Formula; Functional; Remark; Result
β-AlGaO3–β-Al0.75In0.5Ga0.75O3 heterointerface on a (010) β-Ga2O3 substrate; an ML model of a dielectric-dependent hybrid+SOC; this method failed a lab check; CBO (β-Al0.75In0.5Ga0.75O3 − β-AlGaO3) -1.14 eV
CaZrxSn1−xO3 (x = 0.5)–SrHfxTi1−xO3 (x = 0.5) heterointerface on a (001) Sr0.5Pb0.5SnO3 substrate; an ML model of a dielectric-dependent hybrid+SOC; this method failed a lab check; CBO (SrHf0.5Ti0.5O3 − CaZr0.5Sn0.5O3) -1.41 eV
BiAlxSc1−xO3 (x = 0.75)–KNbO3 heterointerface on a (001) CaZr0.5Ge0.5O3 substrate; an ML model of a dielectric-dependent hybrid+SOC; this method failed a lab check; CBO (KNbO3 − BiAl0.75Sc0.25O3) -0.83 eV
LaAl0.5Y0.5O3/Y0.5Bi0.5Al0.25Lu0.75O3 on PbSnO3(001); an ML model of a dielectric-dependent hybrid+SOC; this method failed a lab check; CBO (Y0.5Bi0.5Al0.25Lu0.75O3 − LaAl0.5Y0.5O3) -1.64 eV
β-(AlxIn1−x)2O3 (x = 0.75)–β-(AlxIn1−x)2O3 (x = 0.25) heterointerface on a (−201) β-Ga2O3 substrate; an ML model of a dielectric-dependent hybrid+SOC; this method failed a lab check; CBO (β-Al0.5In1.5O3 − β-Al1.5In0.5O3) -1.30 eV
CaxPb1−xSnO3 (x = 0.5)–BaxCa1−xTiO3 (x = 0.5) heterointerface on a (001) KTaO3 substrate; an ML model of a dielectric-dependent hybrid+SOC; this method failed a lab check; CBO (Ba0.5Ca0.5TiO3 − Ca0.5Pb0.5SnO3) -0.66 eV
NaNbO3–Sr0.5Ca0.5Hf0.25Sn0.75O3 heterointerface on a (001) K0.5Na0.5Nb0.5Sb0.5O3 substrate; an ML model of a dielectric-dependent hybrid+SOC; this method failed a lab check; CBO (Sr0.5Ca0.5Hf0.25Sn0.75O3 − NaNbO3) 1.69 eV
β-Al0.25In0.25Ga1.5O3–β-AlGaO3 heterointerface on a (001) β-Al1.5In0.5O3 substrate; an ML model of a dielectric-dependent hybrid+SOC; this method failed a lab check; CBO (β-AlGaO3 − β-Al0.25In0.25Ga1.5O3) 0.90 eV
β-(AlxGa1−x)2O3 (x = 0.75)–β-Ga2O3 heterointerface on a (001) β-Ga2O3 substrate; an ML model of a dielectric-dependent hybrid+SOC; this method failed a lab check; CBO (β-Ga2O3 − β-Al1.5Ga0.5O3) -1.27 eV
LaAlxSc1−xO3 (x = 0.5)–LaAlxLu1−xO3 (x = 0.5) heterointerface on a (001) NdGaO3 substrate; an ML model of a dielectric-dependent hybrid+SOC; this method failed a lab check; CBO (LaAl0.5Lu0.5O3 − LaAl0.5Sc0.5O3) 0.38 eV
SrZrxTi1−xO3 (x = 0.25)–BaSnO3 heterointerface on a (001) NaTaO3 substrate; an ML model of a dielectric-dependent hybrid+SOC; this method failed a lab check; CBO (BaSnO3 − SrZr0.25Ti0.75O3) -0.56 eV
β-(InxGa1−x)2O3 (x = 0.25)–β-Al0.25In0.25Ga1.5O3 heterointerface on a (010) β-Al0.5In0.25Ga1.25O3 substrate; an ML model of a dielectric-dependent hybrid+SOC; this method failed a lab check; CBO (β-Al0.25In0.25Ga1.5O3 − β-In0.5Ga1.5O3) 0.47 eV
LaAlO3–LaAlxSc1−xO3 (x = 0.75) heterointerface on a (001) SrTiO3 substrate; an ML model of a dielectric-dependent hybrid+SOC; this method failed a lab check; CBO (LaAl0.75Sc0.25O3 − LaAlO3) 0.49 eV
La0.5Bi0.5Al0.75Sc0.25O3–LaAlO3 heterointerface on a (001) SrHf0.25Ti0.75O3 substrate; an ML model of a dielectric-dependent hybrid+SOC; this method failed a lab check; CBO (LaAlO3 − La0.5Bi0.5Al0.75Sc0.25O3) 0.96 eV
SrZrxSn1−xO3 (x = 0.25)–SrxCa1−xSnO3 (x = 0.5) heterointerface on a (001) KTa0.5Nb0.5O3 substrate; an ML model of a dielectric-dependent hybrid+SOC; this method failed a lab check; CBO (Sr0.5Ca0.5SnO3 − SrZr0.25Sn0.75O3) -0.94 eV
AgTaO3–AgSbO3 heterointerface on a (001) NaNbO3 substrate; an ML model of a dielectric-dependent hybrid+SOC; this method failed a lab check; CBO (AgSbO3 − AgTaO3) -2.19 eV
KSbO3/Ca0.5Pb0.5Hf0.5Ge0.5O3 on Ba0.5Pb0.5TiO3(001); an ML model of a dielectric-dependent hybrid+SOC; this method failed a lab check; CBO (Ca0.5Pb0.5Hf0.5Ge0.5O3 − KSbO3) 3.95 eV
β-Al1.25In0.25Ga0.5O3/β-Al0.5In0.25Ga1.25O3 on β-In0.25Ga1.75O3(−201); an ML model of a dielectric-dependent hybrid+SOC; this method failed a lab check; CBO (β-Al0.5In0.25Ga1.25O3 − β-Al1.25In0.25Ga0.5O3) -0.46 eV
K0.5Na0.5Ta0.75Nb0.25O3/BiAlO3 on Sr0.5Pb0.5SnO3(001); an ML model of a dielectric-dependent hybrid+SOC; this method failed a lab check; CBO (BiAlO3 − K0.5Na0.5Ta0.75Nb0.25O3) -0.32 eV
PbSnO3–CaxPb1−xSnO3 (x = 0.5) heterointerface on a (001) LaAl0.25Sc0.75O3 substrate; an ML model of a dielectric-dependent hybrid+SOC; this method failed a lab check; CBO (Ca0.5Pb0.5SnO3 − PbSnO3) 0.46 eV
LaAlxY1−xO3 (x = 0.5)–BaHfxTi1−xO3 (x = 0.25) heterointerface on a (001) KTa0.75Nb0.25O3 substrate; an ML model of a dielectric-dependent hybrid+SOC; this method failed a lab check; CBO (BaHf0.25Ti0.75O3 − LaAl0.5Y0.5O3) -3.27 eV
BaTiO3–YScO3 heterointerface on a (001) SrTiO3 substrate; an ML model of a dielectric-dependent hybrid+SOC; this method failed a lab check; CBO (YScO3 − BaTiO3) 3.33 eV
PbZrxHf1−xO3 (x = 0.5)–KTaO3 heterointerface on a (001) KTaO3 substrate; an ML model of a dielectric-dependent hybrid+SOC; this method failed a lab check; CBO (KTaO3 − PbZr0.5Hf0.5O3) -0.24 eV
NaSbO3–SrHfxTi1−xO3 (x = 0.25) heterointerface on a (001) BaSn0.5Ge0.5O3 substrate; an ML model of a dielectric-dependent hybrid+SOC; this method failed a lab check; CBO (SrHf0.25Ti0.75O3 − NaSbO3) 1.47 eV